monoclinic Mg3Ba2F10 [C2/m], calculated at 300 K | ML-r2SCAN+U | four-phonon share of heat-carrying phonon scattering in per cent: 15.1
orthorhombic Bi2In4BaO10 [Cmmm], calculated at 300 K | ML-r2SCAN+rVV10 | four-phonon share of heat-carrying phonon scattering in per cent: 12.7
orthorhombic HfIn2S5 [Pbam], calculated at 300 K | ML-DFT (r2SCAN) | four-phonon share of heat-carrying phonon scattering in per cent: 11.5
orthorhombic MnSc6BaSe4S7 [Cmcm], calculated at 300 K | ML-DFT (r2SCAN) | four-phonon share of heat-carrying phonon scattering in per cent: 11.8
rhombohedral AgGaSe2 (silver gallium selenide) [R3], calculated at 300 K | ML-DFT (r2SCAN) | four-phonon share of heat-carrying phonon scattering in per cent: 26.8
tetragonal TiYKO4 [P4/nmm], calculated at 300 K | ML-DFT (r2SCAN) | four-phonon share of heat-carrying phonon scattering in per cent: 10.8
monoclinic Co2K3F7 [C2], calculated at 300 K | ML-r2SCAN+U | four-phonon share of heat-carrying phonon scattering in per cent: 15.2
double perovskite NbLuCa2O6, calculated at 300 K | ML-DFT (r2SCAN) | four-phonon share of heat-carrying phonon scattering in per cent: 12.6
orthorhombic BiLi2SbSe4 [Imma], calculated at 300 K | ML-DFT (r2SCAN) | four-phonon share of heat-carrying phonon scattering in per cent: 13.8
orthorhombic YSmO3 [Pnma], calculated at 300 K | ML-DFT (r2SCAN) | four-phonon share of heat-carrying phonon scattering in per cent: 31.6
tetragonal CdCu2O4 [I4_1/a], calculated at 300 K | ML-DFT (r2SCAN) | four-phonon share of heat-carrying phonon scattering in per cent: 6.2
Sn4TeS3 [P1], at 300 K | ML-r2SCAN+rVV10 | four-phonon share of heat-carrying phonon scattering in per cent: 12.2
monoclinic Cr3Co2SbSe8 [P2_1], calculated at 300 K | ML-DFT (r2SCAN) | four-phonon share of heat-carrying phonon scattering in per cent: 4.50
monoclinic BiCeCa2Te4 [P2/m], calculated at 300 K | ML-r2SCAN+rVV10 | four-phonon share of heat-carrying phonon scattering in per cent: 13.9
TiIn2VO6 [R3], at 300 K | ML-r2SCAN+U | four-phonon share of heat-carrying phonon scattering in per cent: 4.20
Ca3MnTiO7 [I4mm], at 300 K | ML-r2SCAN+U | four-phonon share of heat-carrying phonon scattering in per cent: 18.2
rhombohedral AlBeAsPo [R3m], calculated at 300 K | ML-r2SCAN+rVV10 | four-phonon share of heat-carrying phonon scattering in per cent: 10.9
triclinic GaLuY4Pr2I2O11 [P-1], calculated at 300 K | ML-DFT (r2SCAN) | four-phonon share of heat-carrying phonon scattering in per cent: 7.1
triclinic Pb2FeB2O6 [P-1], calculated at 300 K | ML-r2SCAN+U | four-phonon share of heat-carrying phonon scattering in per cent: 16.2
tetragonal PbCa4Se5 [I4], calculated at 300 K | ML-r2SCAN+rVV10 | four-phonon share of heat-carrying phonon scattering in per cent: 15.6
trigonal SrTh2GeNb2O12 [P3m1], calculated at 300 K | ML-r2SCAN+U | four-phonon share of heat-carrying phonon scattering in per cent: 10.5
monoclinic LiSi2P3 [Cc], calculated at 300 K | ML-DFT (r2SCAN) | four-phonon share of heat-carrying phonon scattering in per cent: 6.5
rhombohedral Y3TlNa4O8 [R-3m], calculated at 300 K | ML-DFT (r2SCAN) | four-phonon share of heat-carrying phonon scattering in per cent: 9.9
trigonal V6TiGe3TeO24 [P-31c], calculated at 300 K | ML-r2SCAN+U | four-phonon share of heat-carrying phonon scattering in per cent: 11.5